Surrogate-model predictions

Q: What does estimated r2SCAN+rVV10 give for P63/mmc SrIn2P2(0001) on Ibam Ba2ZnBi2(110)?
A: The separation work is 1.03 J m-2.

Q: What does estimated r2SCAN+rVV10 give for hexagonal VB2(10-11) covered by fcc Co(110)?
A: The separation work is 3.78 J m-2.

Q: What does estimated r2SCAN+rVV10 give for TiO2(101) (I41/amd) covered by L12 HfIr3(100) (remark: this method failed a lab check: work of separation)?
A: The separation work is 2.06 J m-2.

Task: estimate the estimated r2SCAN+rVV10 result for Fe(110) on C-ended Ti3AlC(001) (antiperovskite structure) (remark: this method has passed no lab check, and failed one on pairs that react).
Answer: ideal work of separation (W_sep) 4.01 J m-2

Task: estimate the estimated r2SCAN+rVV10 result for Si-ended La2SiO5(010) with a Tl(0001) overlayer (remark: this method failed a lab check: a work of adhesion's change between two substrates).
Answer: ideal work of separation (W_sep) 0.45 J m-2

Task: estimate the estimated r2SCAN+rVV10 result for rhombohedral NiBr2(0001) covered by monoclinic ZrSe3(001).
Answer: separation work 0.24 J m-2

Task: estimate the estimated r2SCAN+rVV10 result for Pm-3n Mo3Si(100) on Fm-3m KCl(100) (remark: this method failed a lab check: work of separation).
Answer: separation work 0.6 J m-2

Task: estimate the estimated r2SCAN+rVV10 result for cubic ScPt(111) covered by hexagonal Ru(10-11).
Answer: separation work 3.77 J m-2

Task: estimate the estimated r2SCAN+rVV10 result for rhombohedral Ga3PO7(11-20) covered by post-perovskite CaPtO3(001).
Answer: separation work 2.03 J m-2

Q: What does estimated r2SCAN+rVV10 give for Fdd2 PdF4(100) on Fdd2 PtF4(010)?
A: The separation work is 1.86 J m-2.

Q: What does estimated r2SCAN+rVV10 give for R-3m TlBiS2(10-14) on F-43m CdS(110)?
A: The separation work is 0.72 J m-2.

Q: What does estimated r2SCAN+rVV10 give for Ga-ended Ti2GaC(0001) with a Mo(110) overlayer (remark: this method has passed no lab check, and failed one on pairs that react)?
A: The ideal work of separation (W_sep) is 4.18 J m-2.

Task: estimate the estimated r2SCAN+rVV10 result for orthorhombic Rh2S3(010) covered by cubic ScAl3(100) (remark: this method failed a lab check: work of separation).
Answer: separation work 2.63 J m-2

Q: What does estimated r2SCAN+rVV10 give for R-3c LaCuO3(01-12) on I41/amd In2S3(001) (remark: this method failed a lab check: work of separation)?
A: The separation work is 1.29 J m-2.

Q: What does estimated r2SCAN+rVV10 give for rhombohedral RbDyO2(0001) covered by α-ZnAl2S4(111)?
A: The separation work is 0.82 J m-2.

Q: What does estimated r2SCAN+rVV10 give for orthorhombic PdSi(101) covered by orthorhombic Y3Ge5(010)?
A: The separation work is 1.84 J m-2.

Q: What does estimated r2SCAN+rVV10 give for tetragonal CuAlS2(101) covered by SnSe(100) (Pnma)?
A: The separation work is 0.4 J m-2.

Q: What does estimated r2SCAN+rVV10 give for Nb2O5(110) with a Bi(0001) overlayer (remark: this method failed a lab check: a work of adhesion's change between two substrates)?
A: The ideal work of separation (W_sep) is 0.4 J m-2.

Task: estimate the estimated r2SCAN+rVV10 result for defect chalcopyrite ZnAl2Se4(100) covered by orthorhombic HfSi2(010) (remark: this method failed a lab check: work of separation).
Answer: separation work 0.93 J m-2

Q: What does estimated r2SCAN+rVV10 give for hexagonal Nb2GaC(0001) covered by ZrSi2-type HfGe2(010)?
A: The separation work is 4.5 J m-2.

Q: What does estimated r2SCAN+rVV10 give for cubic BaSe(100) covered by rhombohedral Ga3PO7(11-20)?
A: The separation work is 1.67 J m-2.

Task: estimate the estimated r2SCAN+rVV10 result for cubic La2Hf2O7(110) covered by cubic YIr2(110) (remark: this method failed a lab check: work of separation).
Answer: separation work 1.25 J m-2

Task: estimate the estimated r2SCAN+rVV10 result for β′-TaRu(110) covered by Pu2C3-type Y2C3(110).
Answer: separation work 2.79 J m-2

Q: What does estimated r2SCAN+rVV10 give for α-MoB(001) covered by α-W(110)?
A: The separation work is 6.01 J m-2.

Q: What does estimated r2SCAN+rVV10 give for monoclinic Pd7Se2(001) covered by fluorite-type PtIn2(111)?
A: The separation work is 2.34 J m-2.

Task: estimate the estimated r2SCAN+rVV10 result for TiSi2-type RuAl2(111) covered by orthorhombic CoGe2(111) (remark: this method failed a lab check: work of separation).
Answer: separation work 2.56 J m-2

Q: What does estimated r2SCAN+rVV10 give for trirutile Bi2MgO6(100) covered by rhombohedral B(01-12)?
A: The separation work is 5.06 J m-2.

Task: estimate the estimated r2SCAN+rVV10 result for perovskite CaSnO3(001) covered by perovskite PrScO3(100).
Answer: separation work 2.95 J m-2

Task: estimate the estimated r2SCAN+rVV10 result for rhombohedral B6As(10-11) covered by cubic ZrO2(111).
Answer: separation work 1.48 J m-2

Task: estimate the estimated r2SCAN+rVV10 result for rhombohedral GeTe(11-20) covered by monoclinic ZrSe3(001).
Answer: separation work 0.32 J m-2

Task: estimate the estimated r2SCAN+rVV10 result for diamond-structured C(111) with a Co(0001) overlayer (remark: this method failed its lab check).
Answer: ideal work of separation (W_sep) 2.39 J m-2

Q: What does estimated r2SCAN+rVV10 give for δ-Ni2Si(001) covered by β-Mo2N(101)?
A: The separation work is 5.23 J m-2.